Values estimated by a neural network for known or invented materials (not first-principles results).

Task: estimate the ML-r2SCAN+rVV10 and r2SCAN result for B₂Te₂Se (#5).
Answer: largest shear component of the piezoelectric strain tensor 8.1 pC/N

Task: estimate the ML-r2SCAN result for BaNAsO₆ (#149).
Answer: largest shear component of the piezoelectric strain tensor 6.1 pC/N

Q: What does ML-r2SCAN and HSE06 give for PmMoSbO6 (P42nm)?
A: The largest shear component of the piezoelectric strain tensor is 3.7 pC/N.

Task: estimate the ML-r2SCAN+rVV10 and r2SCAN result for InAs2S4 (P1).
Answer: largest shear component of the piezoelectric strain tensor 66 pC/N

Task: estimate the ML-r2SCAN result for Sr₃Dy₄O₉ (#155).
Answer: largest shear component of the piezoelectric strain tensor 4.0 pC/N

Q: What does ML-r2SCAN+U and HSE06 give for Lu₃CoO₆ (#36)?
A: The largest shear component of the piezoelectric strain tensor is 7.5 pC/N.

Q: What does ML-r2SCAN+rVV10 and r2SCAN give for MgCdSn₂P₄ (#82)?
A: The largest shear component of the piezoelectric strain tensor is 2.61 pC/N.

Q: What does ML-r2SCAN give for GdBiLi₂O₂Se₂ (#99)?
A: The largest shear component of the piezoelectric strain tensor is 43 pC/N.

Q: What does ML-r2SCAN give for TlAl3(BiO3)4 (R32)?
A: The largest shear component of the piezoelectric strain tensor is 63 pC/N.

Task: estimate the ML-r2SCAN result for ordered In₀.₂Al₀.₈P (#44).
Answer: largest shear component of the piezoelectric strain tensor 0.51 pC/N

Q: What does ML-r2SCAN give for CsTh3Se(AsSe4)(As2Se7)2 (Cm)?
A: The largest shear component of the piezoelectric strain tensor is 13.6 pC/N.

Q: What does ML-r2SCAN give for SrScAl₃O₇ (#35)?
A: The largest shear component of the piezoelectric strain tensor is 13.5 pC/N.

Q: What does ML-r2SCAN give for PbTaVO₆ (#149)?
A: The largest shear component of the piezoelectric strain tensor is 39 pC/N.

Q: What does ML-r2SCAN give for SrIn₁₀O₁₆ (#160)?
A: The largest shear component of the piezoelectric strain tensor is 7.8 pC/N.

Task: estimate the ML-r2SCAN result for BiAc₂TlO₆ (#146).
Answer: largest shear component of the piezoelectric strain tensor 34 pC/N

Task: estimate the ML-r2SCAN+rVV10 and r2SCAN result for Mg₂HgZnS₄ (#121).
Answer: largest shear component of the piezoelectric strain tensor 11.4 pC/N